RbAg3S2 [C2/m], Se on Rb's site; ML-hybrid DFT (HSE06) (remark: further charges may be stable); donor level (+1/0) above Ev: 0.53 eV
Ag5SbSe4 [Cmc21], strontium at the silver position; ML-r2SCAN with HSE06 band edges (remark: further charges may be stable); donor level (+1/0) above Ev: 0.99 eV
Bi6CaO20V4 [P-1], fluorine at the oxygen position; ML-hybrid DFT (HSE06) (remark: further charges may be stable); donor level (+1/0) above Ev: 2.73 eV
Zn2Sn2As3P [C2], As vacancy; ML-DD-RSH-CAM (remark: further charges may be stable); donor level (+1/0) above Ev: 0.54 eV
AgAlHg2S4 [I-42m], lanthanum at the mercury position; ML-r2SCAN with HSE06 band edges (remark: further charges may be stable); donor level (+1/0) above Ev: 1.54 eV
MoO(As2O7) [C2/m], F on O's site; ML-DD-RSH-CAM (remark: further charges may be stable); donor level (+1/0) above Ev: 3.07 eV
Al4GaP5 [Imm2], silicon at the aluminum position; ML-r2SCAN with HSE06 band edges (remark: further charges may be stable); donor level (+1/0) above Ev: 2.22 eV
RhSSn [P21/c], chlorine at the sulfur position; ML-hybrid DFT (HSE06) (remark: further charges may be stable); donor level (+1/0) above Ev: 0.39 eV
HgN2Si [I-42d], antisite silicon on the nitrogen sublattice; ML-hybrid DFT (HSE06) (remark: further charges may be stable); donor level (+1/0) above Ev: 1.46 eV
Zn2Ti3O8 [P31c], interstitial O; ML-r2SCAN with HSE06 band edges (remark: further charges may be stable); donor level (+1/0) above Ev: 1.35 eV
OS2Sb2 [P-1], hydrogen interstitial; ML-DD-RSH-CAM (remark: further charges may be stable); donor level (+1/0) above Ev: 2.15 eV
O5Sn2Zn [Cmcm], lithium at the zinc position; ML-r2SCAN with HSE06 band edges (remark: further charges may be stable); donor level (+1/0) above Ev: 0.63 eV
B2C2Ca [I4/mcm], hydrogen interstitial; ML-r2SCAN with HSE06 band edges (remark: further charges may be stable); donor level (+1/0) above Ev: 0.94 eV
O8ScSe2V [P21/c], hydrogen interstitial; ML-r2SCAN with HSE06 band edges (remark: further charges may be stable); donor level (+1/0) above Ev: 2.00 eV
Sr2ScGaO5 [Ima2], La on Sr's site; ML-r2SCAN with HSE06 band edges (remark: further charges may be stable); donor level (+1/0) above Ev: 4.21 eV
Al2Te5 [C2/m], Br on Te's site; ML-hybrid DFT (HSE06) (remark: further charges may be stable); donor level (+1/0) above Ev: 1.23 eV